Calculated results with some random noise added

At the approximate HSE06 level, the O_N-Hf_Al complex in wurtzite aluminium nitride shows a pair binding energy (Hf_Al^0 + O_N^+ -> (Hf_Al–O_N)^+, positive if bound) of 0 eV.
According to approximate r2SCAN, diffusion of interstitial Ti in zinc monoxide (P6_3mc) (wurtzite, q=+4) (remark: In r2SCAN a form with the displaced host atom further from the guest, or the host further rearranged, lies up to 0.5 eV below the lowest compact form) has a migration barrier in the (0 0 1) plane of 1.35 eV.
According to approximate HSE06, the Ta_Hf-Sr_Hf complex in monoclinic hafnium dioxide (remark: the host may rearrange around Sr_Hf–Ta_Hf(+2); the host may rearrange around Sr_Hf(+1)) has a pair binding energy (Sr_Hf^+ + Ta_Hf^+ -> (Sr_Hf–Ta_Hf)^2+, positive if bound) of -0.15 eV.
At the approximate HSE06 level, the S_C-S_C complex in 4H-carborundum shows a double donor level (2+/+) above E_v of 2.66 eV.